Surrogate-model predictions

We ran estimated r²SCAN on As migration by the interstitial mechanism in SiC (P63mc) (4H, charge -1) and found that its migration barrier is 1.8 eV.
We ran ML-estimated HSE06 on C on N's site next to Ga on N's site in beta-Si3N4 (P63/m) and found that its binding energy (positive if they attract) (Fermi level at the conduction band's bottom) is -0.68 eV.
We ran ML-predicted HSE06 on a complex of the Be interstitial and the Na interstitial in cubic diamond (carbon) (remark: shallow levels aren't counted) and found that its transition level above valence band (0/-1) is 5.03 eV.
We ran ML-predicted HSE06 on a complex of a substitutional Al impurity at the W site and a substitutional Si impurity at the W site in 2H-tungsten diselenide (remark: shallow levels aren't counted) and found that its transition level above valence band (-2/-3) is 0.9 eV.
When a complex of a substitutional Si impurity at the N site and the Be interstitial in hexagonal gallium(III) nitride is calculated with ML-estimated HSE06, the binding energy (positive if they attract) (between neutral defects) is 3.24 eV.
We ran estimated HSE06 on the As–vacancy pair moving on the O sublattice in monoclinic zirconium oxide (#14) (+1 charge state) and found that its migration barrier is 2.73 eV.
We ran surrogate HSE06 on Co_i diffusion in ordered zinc-blende In0.5Ga0.5As (#115) (neutral) and found that its migration barrier is 0.27 eV.
We ran ML-estimated HSE06 on Sc on La's site next to Si on Al's site in rhombohedral LaAlO3 (R-3c) and found that its binding energy (positive if they attract) (Sc_La(0) + Si_Al(+1) → Sc_La–Si_Al(+1)) is 0.07 eV.